Properties predicted by machine learning for possibly hypothetical materials (not calculations).

When Pb3Hf2MoO9 [P-1] is calculated with ML-r²SCAN+U, the hole mass is 3.0 m_e.
We ran ML-r²SCAN on triclinic Na6Zn(SO4)4·2H2O [P-1] and found that its hole mass is 17 m_e.